Surrogate-model predictions

At the ML-estimated hybrid DFT (HSE06) level, the Ti–Y complex (Ti_Ge–Y_Ge) in alpha-quartz germania (space group P3121, trigonal) shows a binding energy (positive if they attract) (between neutral defects) of 0.46 eV.
At the ML-predicted hybrid DFT (HSE06) level, the Cl–Zr complex (Cl_N–Zr_B) in h-boron nitride (remark: shallow levels aren't counted) shows a transition level above valence band (+1/-1) of 4.66 eV.
At the ML-estimated hybrid DFT (HSE06) level, the Ge–C complex (Ge_C–C_i) in 4H-silicon carbide (remark: shallow levels aren't counted) shows a transition level above valence band (0/-1) of 2.66 eV.
At the ML-hybrid DFT (HSE06) level, the Ga–Te complex (Ga_Ti–Te_O) in rutile titanium dioxide (remark: shallow levels aren't counted) shows a transition level below conduction band (+1/-1) of 1.86 eV.
According to ML-estimated hybrid DFT (HSE06), the Ti–Zn complex (Ti_Zr–Zn_Zr) in monoclinic zirconium dioxide has a binding energy (positive if they attract) (Ti_Zr(-1) + Zn_Zr(-2) → Ti_Zr–Zn_Zr(-3)) of -0.22 eV.
At the ML-hybrid DFT (HSE06) level, substitutional Sn on the Ga site next to the vanadium interstitial in wurtzite gallium nitride shows a binding energy (positive if they attract) (Sn_Ga(+1) + vanadium_i(0) → Sn_Ga–vanadium_i(+1)) of 0.19 eV.
According to estimated hybrid DFT (HSE06), Sb migration by the interstitial mechanism in LiTaO3 (space group R3c) (rhombohedral, charge +1) has a migration barrier of 1.11 eV.
According to estimated hybrid DFT (HSE06), the Ag–La complex (Ag_Si–La_Hf) in hafnon (hafnium silicate) has a binding energy (positive if they attract) (Ag_Si(-3) + La_Hf(-1) → Ag_Si–La_Hf(-4)) of -0.83 eV.
According to ML-hybrid DFT (HSE06), the P–Ti complex (P_O–Ti_Zn) in zincite (zinc oxide) has a binding energy (positive if they attract) (P_O(+1) + Ti_Zn(+2) → P_O–Ti_Zn(+3)) of -0.64 eV.
According to ML-estimated hybrid DFT (HSE06), the As–Hf complex (As_Si–Hf_Si) in alpha-quartz silica has a binding energy (positive if they attract) (As_Si(+1) + Hf_Si(0) → As_Si–Hf_Si(+1)) of 0.26 eV.
At the ML-predicted hybrid DFT (HSE06) level, the Sn–Co complex (Sn_Mo–Co_i) in 2H-molybdenum disulphide (space group P63/mmc, hexagonal) shows a binding energy (positive if they attract) (Sn_Mo(-1) + Co_i(+1) → Sn_Mo–Co_i(0)) of 0.59 eV.
At the ML-predicted hybrid DFT (HSE06) level, the Zn–Zr complex (Zn_Al–Zr_La) in rhombohedral perovskite LAO shows a binding energy (positive if they attract) (Zn_Al(+1) + Zr_La(+1) → Zn_Al–Zr_La(+2)) of 0.23 eV.